ML estimates for possibly hypothetical materials (not calculations).

- Ba3HgF8 in P-1: ML-r²SCAN hole effective mass mh* 11.5 m₀
- amorphous Zr0.6Ta0.4O2.2 on Si: ML-r2SCAN with hybrid band edges (remark: a learned potential made the glass; this method failed a lab check) barrier height for electrons going from Si to Zr0.6Ta0.4O2.2 0.86 eV
- BaSnSb2 in I-42d, pair of Sn_Ba and Ba_Sn antisite defects, charge: 0: ML-r2SCAN+rVV10 energy cost of swapping two nearby atoms 1.68 eV
- terbium metaborate in C2: ML-r2SCAN, quasi-harmonic to first order r2SCAN-calculated average linear thermal expansivity at T = 300 K 6.5 ppm/K
- BaPd4P2 in Cmmm, (010) face: ML-RPBE energy of hydrogen adsorption with the revised Perdew–Burke–Ernzerhof (RPBE) functional 0.07 eV
- ZrSiSe4 in C2/c, Al replacing Si (AlSi), in the growth that favours it most: ML-r2SCAN with HSE06 band edges (remark: further charges may be stable) defect formation energy at mid-gap 0.28 eV
- Mg4B6O12Se in I-43m, (100) surface: ML-r²SCAN IP 6.27 eV
- Im-3m Li(100) on F-43m BeSe(110), fit 2: ML-r2SCAN+rVV10 (remark: this method failed a lab check) work of separation per unit area 0.78 J m-2
- amorphous Al44Si34Sc18Sr4 oxide: ML-HSE (remark: a learned potential made the glass) estimated Eg including tail states 5.57 eV
- Ag2GaAlTe4 in I-4, Te monovacancy (VTe): ML-DD-RSH-CAM (remark: further charges may be stable) ε(0/-1) − Ev 1.10 eV
- Y2Fe4O9 in Pbam, (100) surface: ML-r²SCAN IP 4.68 eV
- Ba2CaO3 in Fddd, (010) face, from the bulk band edges: ML-r²SCAN IP 3.32 eV
- Ho2ZnInPt2 in P2_1/c: ML-r2SCAN, quasi-harmonic to first order r2SCAN-calculated average linear thermal expansivity at T = 300 K 11.6 ppm/K
- Zn2TeSe in I-42d, (001) face, from the bulk band edges: ML-HSE IP 5.62 eV
- Ni3MnO6 in P-1, (1-10) face: ML-r2SCAN+U+rVV10 IP 6.44 eV
- amorphous Si0.45Y0.34Hf0.21O1.83: ML-r2SCAN+rVV10 (remark: a learned potential made the glass) formation energy -3.44 eV per atom
- V2MoIr in Fm-3m, (311) face: ML-r2SCAN+rVV10 surface energy γ 3.43 J m-2
- Ba3SrIrO6 in Pnma: ML-HSE electronic dielectric constant 4.31
- amorphous Zn0.79Al0.17W0.04O1.165: ML-r2SCAN+rVV10 (remark: a learned potential made the glass) modulus of elasticity in tension 93 GPa
- amorphous ZrHfBOxNy (Zr:Hf:B = 63:24:13, O:N = 18:82): ML-r2SCAN+rVV10 (remark: a learned potential made the glass) formation energy -1.99 eV per atom
- Ru7Pt in Im-3m, pair of Pt_Ru and Ru_Pt antisite defects, charge: 0: ML-r²SCAN energy cost of swapping two nearby atoms -0.05 eV
- AlV7O16 in C2/c: ML-r2SCAN+U modulus of elasticity in shear 88 GPa
- Mg30CrYO32 in P4/mmm: ML-HSE estimated band-gap energy 1.89 eV
- Np4YSe5 in I4/m: ML-r²SCAN estimated band-gap energy 0.00 eV